CaGa2 (space group P4332), (210) surface
functional: ML-r2SCAN
surface energy: 0.94 J/m²

Ba7Ca(O2)8 (space group Cm)
functional: ML-r2SCAN
electronic permittivity: 3.37